Properties predicted by machine learning for known or invented materials

With ML-r²SCAN, we obtain for Sb₂Te₂O (Pnma) an electronic band gap at the r2SCAN level without SOC of 0.23 eV.

With ML-r²SCAN, we obtain for Ca₂BN₂Cl (Pnma) an electronic band gap at the r2SCAN level without SOC of 3.75 eV.

Calculations on Na₃ErCl₆ (P2₁/c) with ML-r²SCAN (remark: 4f levels left out) yield an electronic band gap at the r2SCAN level without SOC of 6.01 eV.

Calculations on Ac₂HgO₄ (Fd-3m) with ML-r²SCAN yield an electronic band gap at the r2SCAN level without SOC of 1.61 eV.

With ML-r²SCAN, we obtain for Rb₄Ba₄U₃TeO₁₈ (P2₁) an electronic band gap at the r2SCAN level without SOC of 2.16 eV.

Calculations on Na₄CuHgSe₂ (C2/m) with ML-r²SCAN yield an electronic band gap at the r2SCAN level without SOC of 0.72 eV.

With ML-r²SCAN, we obtain for K₂CrP₂S₇ (C2/m) an electronic band gap at the r2SCAN level without SOC of 1.38 eV.

Calculations on Rb₃BiPa₂O₉ (P-3m1) with ML-r²SCAN yield an electronic band gap at the r2SCAN level without SOC of 2.10 eV.

Calculations on ordered Na₀.₅Li₀.₅SnI₃ (R3) with ML-r²SCAN yield an electronic band gap at the r2SCAN level without SOC of 2.26 eV.

With ML-r²SCAN, we obtain for Ca₅O(PO₄)₃ (P6₃/m) an electronic band gap at the r2SCAN level without SOC of 2.04 eV.

Calculations on CaSb₂O₆ (P-31m) with ML-r²SCAN yield an electronic band gap at the r2SCAN level without SOC of 3.69 eV.

With ML-r²SCAN, we obtain for KSrP (P63/mmc) an electronic band gap at the r2SCAN level without SOC of 1.32 eV.

With ML-r²SCAN, we obtain for Fr₂SiS₄ (C2/m) an electronic band gap at the r2SCAN level without SOC of 2.93 eV.

Calculations on Ca4ScGaSb2O12 (P21/c) with ML-r²SCAN yield an electronic band gap at the r2SCAN level without SOC of 3.98 eV.

With ML-r²SCAN, we obtain for SrBa(OH)2Br2 (P3m1) an electronic band gap at the r2SCAN level without SOC of 5.00 eV.

With ML-r²SCAN, we obtain for C₁₀H₄Cl₄N₂O₂ (C2/c) an electronic band gap at the r2SCAN level without SOC of 2.82 eV.

With ML-r²SCAN, we obtain for ordered SiIn₀.₅Ga₀.₅F₃ (R-3) an electronic band gap at the r2SCAN level without SOC of 3.31 eV.

Calculations on TlTc₃Se₄IBr₃ (P1) with ML-r²SCAN yield an electronic band gap at the r2SCAN level without SOC of 1.25 eV.

With ML-r²SCAN, we obtain for CdTeO₂F₂ (P2/c) an electronic band gap at the r2SCAN level without SOC of 3.99 eV.

With ML-r²SCAN, we obtain for Li₃Cd₂AuO₆ (C2/m) an electronic band gap at the r2SCAN level without SOC of 1.91 eV.

With ML-r²SCAN, we obtain for Cs₂PdICl₃ (Amm2) an electronic band gap at the r2SCAN level without SOC of 1.38 eV.

With ML-r²SCAN, we obtain for C₅H₁₂ClN₃O₂ (P2₁) an electronic band gap at the r2SCAN level without SOC of 5.02 eV.

With ML-r²SCAN, we obtain for Ag2LaYO4 (P2/m) an electronic band gap at the r2SCAN level without SOC of 2.71 eV.

Calculations on Li3Tl(SO4)2 (P-3m1) with ML-r²SCAN yield an electronic band gap at the r2SCAN level without SOC of 4.93 eV.